Machine-learning estimates, not calculations

formula  symmetry  case  theory  remark  result
wurtzite aluminium nitride  P6₃mc, #186  interstitial nitrogen next to a calcium atom occupying an aluminum lattice site  ML-predicted hybrid DFT (HSE06)  -  binding energy (positive if they attract) (Ca_Al(-1) + N_i(+1) → Ca_Al–N_i(0)) 1.05 eV
quartz-type germanium(IV) oxide  -  titanium atom occupying a germanium lattice site next to a magnesium atom occupying a germanium lattice site  surrogate hybrid DFT (HSE06)  shallow levels aren't counted  transition level above valence band (+2/+1) 0.36 eV
4H-carborundum  P6₃mc, #186  nitrogen interstitial defect next to a tin atom occupying a silicon lattice site  ML-predicted hybrid DFT (HSE06)  shallow levels aren't counted  transition level above valence band (+1/0) 1.08 eV
corundum aluminum(III) oxide  R3̄c, #167  Snᵢ diffusion, q=+2  ML-estimated DFT (r2SCAN)  -  migration barrier 2.58 eV
wurtzite zinc monoxide  -  tantalum atom occupying a zinc lattice site next to a sodium atom occupying a zinc lattice site  surrogate hybrid DFT (HSE06)  -  binding energy (positive if they attract) (between neutral defects) 3.24 eV
zinc-blende GaSb  F-43m  Hf on Ga's site next to Si on Sb's site  ML-hybrid DFT (HSE06)  -  binding energy (positive if they attract) (Hf_Ga(+1) + Si_Sb(-1) → Hf_Ga–Si_Sb(0)) 0.37 eV
elemental silicon-I  -  manganese interstitial defect next to a hydrogen interstitial defect  ML-hybrid DFT (HSE06)  -  binding energy (positive if they attract) (H_i(-1) + Mn_i(+1) → H_i–Mn_i(0)) 1.9 eV
monoclinic zirconium(IV) oxide  -  sodium atom occupying a zirconium lattice site next to a magnesium atom occupying a zirconium lattice site  surrogate hybrid DFT (HSE06)  -  binding energy (positive if they attract) (between neutral defects) 1.71 eV
tetragonal strontium titanium trioxide  -  zinc atom occupying a strontium lattice site next to a boron atom occupying a titanium lattice site  ML-estimated hybrid DFT (HSE06)  -  binding energy (positive if they attract) (B_Ti(+1) + Zn_Sr(+1) → B_Ti–Zn_Sr(+2)) 0.42 eV
hexagonal lanthanum sesquioxide  P3̄m1, #164  titanium atom occupying a lanthanum lattice site next to a tellurium atom occupying an oxygen lattice site  ML-predicted hybrid DFT (HSE06)  shallow levels aren't counted  transition level below conduction band (0/-1) 0.93 eV
α-quartz silicon(IV) oxide  P3₂21, #154  carbon interstitial defect next to a lithium atom occupying a silicon lattice site  ML-estimated hybrid DFT (HSE06)  -  binding energy (positive if they attract) (Li_Si(0) + C_i(+1) → Li_Si–C_i(+1)) 5.99 eV
rutile tin(IV) oxide  -  sodium interstitial defect next to a carbon atom occupying an oxygen lattice site  surrogate hybrid DFT (HSE06)  shallow levels aren't counted  transition level above valence band (+3/0) 2.19 eV
beta-trisilicon tetranitride  -  hydrogen interstitial defect next to a sodium atom occupying a silicon lattice site  ML-estimated hybrid DFT (HSE06)  shallow levels aren't counted  transition level above valence band (-2/-4) 5.44 eV
bixbyite diindium trioxide  Ia3̄, #206  Zrᵢ diffusion, q=+2  estimated DFT (r2SCAN)  -  migration barrier 1.74 eV
CaF₂ (calcium difluoride)  Fm3̄m, #225  calcium vacancy next to a carbon atom occupying a fluorine lattice site  estimated hybrid DFT (HSE06)  shallow levels aren't counted  transition level below conduction band (-3/-4) 2.05 eV
zinc-blende boron monoarsenide  F4̄3m, #216  Agᵢ diffusion, q=0  estimated DFT (r2SCAN)  -  migration barrier 0.99 eV
zinc-blende aluminium arsenide  F4̄3m, #216  Gaᵢ diffusion, q=+1  surrogate DFT (r2SCAN)  -  migration barrier 1.15 eV
o-hafnium(IV) oxide  Pca2₁, #29  yttrium atom occupying a hafnium lattice site next to a lutetium atom occupying a hafnium lattice site  estimated hybrid DFT (HSE06)  -  binding energy (positive if they attract) (Lu_Hf(0) + Y_Hf(0) → Lu_Hf–Y_Hf(0)) 0.72 eV
C  Fd-3m  Ag on C's site next to Be on C's site  ML-hybrid DFT (HSE06)  shallow levels aren't counted  transition level above valence band (-1/-2) 3.16 eV
zinc-blende indium monophosphide  F4̄3m, #216  interstitial vanadium diffusion, q=+1  ML-predicted hybrid DFT (HSE06)  -  migration barrier 1.02 eV
HfZrO₄ (hafnium zirconate)  Pc, #7  hafnium vacancy next to a manganese atom occupying a zirconium lattice site, ordered alloy phase  surrogate hybrid DFT (HSE06)  -  binding energy (positive if they attract) (between neutral defects) 0.7 eV
cuprite red copper oxide  Pn3̄m, #224  Mnᵢ diffusion, q=+1  estimated hybrid DFT (HSE06)  -  migration barrier 0.54 eV
bixbyite scandium sesquioxide  Ia3̄, #206  Asᵢ diffusion, q=+1  surrogate DFT (r2SCAN)  -  migration barrier 1.17 eV
wurtzite gallium mononitride  -  lithium interstitial defect next to the nitrogen vacancy  ML-estimated hybrid DFT (HSE06)  -  binding energy (positive if they attract) (v_N(-1) + Li_i(+1) → v_N–Li_i(0)) 1.29 eV
β-Ga2O3  C2/m  N on O's site next to Te on O's site  surrogate hybrid DFT (HSE06)  shallow levels aren't counted  transition level above valence band (+2/+1) 1.5 eV
cubic cadmium(II) telluride  -  nitrogen interstitial defect next to a lithium interstitial defect  estimated hybrid DFT (HSE06)  -  binding energy (positive if they attract) (Li_i(+1) + N_i(-1) → Li_i–N_i(0)) 0.74 eV
cubic yttrium sesquioxide  -  zinc atom occupying an yttrium lattice site next to a lithium atom occupying an yttrium lattice site  surrogate hybrid DFT (HSE06)  -  binding energy (positive if they attract) (Li_Y(0) + Zn_Y(-1) → Li_Y–Zn_Y(-1)) 1.05 eV
rutile titanium(IV) oxide  P4₂/mnm, #136  interstitial vanadium diffusion, q=+3  ML-estimated DFT (r2SCAN)  -  migration barrier 1 eV
rhombohedral lithium metatantalate  R3c, #161  Snᵢ diffusion, q=+2  ML-estimated DFT (r2SCAN)  -  migration barrier 1.64 eV
α-SnO  P4/nmm  C on O's site next to N on O's site  ML-estimated hybrid DFT (HSE06)  -  binding energy (positive if they attract) (between neutral defects) 0.98 eV
zinc-blende gallium monophosphide  F4̄3m, #216  migration of the As_P–V_P pair, q=+1  ML-estimated DFT (r2SCAN)  -  migration barrier 2.81 eV
zinc-blende GaAs  F-43m  B on Ga's site next to interstitial Cr  ML-predicted hybrid DFT (HSE06)  shallow levels aren't counted  transition level above valence band (+2/+1) 0.1 eV